Estimates, from a fitted model

Columns: ML-estimated highest optical phonon frequency [cm⁻¹]; ML-estimated thermal conductivity κ [W m⁻¹ K⁻¹]; ML-estimated Debye θ [K]
RbTbV4O12 (space group P21/c), 1000, 2.10, 338
C23.9N0.1H19, 3300, 5.7, 311
Si5Ni0.71Sb2.29, 420, 15.6, 363
tetragonal TiFeBi0.5Nd0.5PbO6 (space group No. 99), 730, 1.76, 347
Cs2KYCl6, 290, 0.82, 179
Ta4InS8, 440, 2.09, 250
Ag2Mg(CO3)2, 1500, 1.72, 357
Ba2CeIrO6, 710, 2.56, 323
CaH2CBrO3, 3300, 1.73, 322
LiSr0.02Cr0.98SO4F, 1200, 3.00, 483
cubic Tb0.02Nd0.98 (space group No. 229), 120, 10.5, 161
V0.41Ti0.59O2, 830, 3.94, 611
Li2CaFeO4, 680, 4.14, 547
Fe4Y2O9, 730, 6.5, 556
hexagonal MnVAs3 (space group No. 194), 320, 3.20, 354
LuBSe3, 760, 2.17, 212
Ba9Zn2Si5N14, 940, 1.70, 308
Ba2CaRuO6, 760, 2.75, 401
Na2PtF6, 620, 1.81, 271
Br5NSi2, 950, 1.31, 134
Co2PdS4, 390, 6.9, 379
orthorhombic OsSn2 (space group No. 58), 220, 16.0, 289
Na2As2P3S3F15, 910, 0.98, 203
Cs2MnBC6N6, 2400, 1.66, 243